Surrogate-model predictions

compound  space group  system  theory  result
Al2O3  C2/m  Cu migration by the vacancy mechanism, θ-phase, on Al's site, paired with a vacancy of Al, charge -5  surrogate r2SCAN  migration barrier 2.05 eV
diamond cubic elemental silicon  -  Ge–Pd complex (Ge(Si)–Pd(Si))  estimated HSE06  complex binding energy (neutral pair from neutral constituents, isolated defects minus complex) 0.1 eV